Wherever a method is named below, the value is a machine-learned estimate of what it would give, not a calculation or measurement. Some random noise has been added.

Within the ML-estimated r2SCAN+rVV10 approximation, the work of separation for the Au(001)-on-Ga2O3(010) (β-gallia structure) interface carrying F at a dose of 6.5e14 cm^-2 (remark: this method failed a lab check: a work of adhesion's change between two substrates) takes the value 2.1 J/m2.
Within the ML-estimated HSE06 approximation, the pair binding strength (energy by which the neutral pair lies below its separate neutral constituents) for an extra Hf atom between lattice sites and the Ru_Ca substitutional defect in adjacent positions in the fluorite CaF2 lattice takes the value about 4.2 eV.
We report the ML-estimated r2SCAN relaxed work of separation for an overlayer of Ga(010) on rutile-type MgF2(110) with 5.9e14 atoms/cm² of S at the buried interface (remark: not checked against measurements) as 0.1 J/m².
The ML-estimated HSE06 prediction for the neutral complex binding energy of Ga2O3 (C2/m) with an extra Fe atom between lattice sites sitting right next to the N_O substitutional defect is 3.23 eV.
In the ML-estimated HSE06 description of GaSb containing Ca at a site normally held by Ga and a single Cu interstitial as nearest neighbours, the pair dissociation energy (energy needed to split the neutral pair into isolated neutral defects) is 1.1 eV.
Next is the first-neighbour pair formed by Al on the In sublattice and one N atom in place of a host O atom in In2O3 (Ia-3), where ML-estimated HSE06 puts the binding energy (separated minus paired, all defects neutral) at 0.3 eV.
The ML-estimated r2SCAN result for the best-site segregation energy of an interface between amorphous Y2O3 and Si(001) containing a single Se atom replacing Si (remark: an idealized interface; a learned potential made the glass) is -1.0 eV.
Estimated relaxed separation work for Ta-ended tungsten carbide-type TaN(0001) covered first with H at 0.38 monolayer coverage and then with Nb(110) (remark: not checked against measurements) (ML-estimated r2SCAN): 4.44 J/m².
Here the pair dissociation energy (energy needed to split the neutral pair into isolated neutral defects) for interstitial vanadium adjacent to a single Cu atom replacing Si in SiGe (F-43m) is given by ML-estimated HSE06 as 2.00 eV.
For the dopant segregation energy (positive if the dopant prefers the semiconductor interior to every interface site) of Al substituting for Ge at the boundary between Ge(111) and a film of Sn (remark: an idealized interface), ML-estimated r2SCAN yields -0.5 eV.
The table lists the ML-estimated r2SCAN interfacial segregation energy for one Al atom in an interstitial position at the interface that Si(001) forms with amorphous Mg0.8Al0.2O1.1 (remark: an idealized interface; a learned potential made the glass) as -2.3 eV.
In this work, the pairwise binding energy for the nearest-neighbour pair of the Ag_i defect and As substituting for Si in SiGe (F-43m) (remark: all defects neutral) at the ML-estimated HSE06 level is 0.2 eV.
Q: What is the ML-estimated HSE06 neutral-state binding energy for zinc-blende CdTe with interstitial Ag sitting right next to a single Si atom replacing Te? A: 1.4 eV.
This section concerns a layer of Au(001) on a substrate of Li2O(110) (antifluorite structure) with a sheet density of 7.9e14 S atoms per cm² sandwiched between them (remark: this method failed a lab check: a work of adhesion's change between two substrates), whose work of separation (relaxed, with the impurity staying on whichever surface gives the lower energy) in ML-estimated r2SCAN+rVV10 is about 1.1 J/m2.
With exchange and correlation described by ML-estimated r2SCAN, the minimum segregation energy (interface minus semiconductor interior, at the most favourable site) for the Ti_i defect at the boundary between Si(110) and a film of Al (remark: an idealized interface) is -2.0 eV.
If ML-estimated r2SCAN is used for the Au(111)/FeB-type TiSi(001) stack with 8.5 atoms/nm² of Cr between the layers (remark: not checked against measurements), the resulting work of separation (relaxed separated slabs minus the joined interface, per unit area, with the impurity on its preferred side) is 3.00 J/m2.
Applied to Si with the S_Si substitutional defect sitting right next to substitutional Nb, ML-estimated HSE06 gives the defect-pair binding energy (all species neutral, positive for attraction) as 2.4 eV.
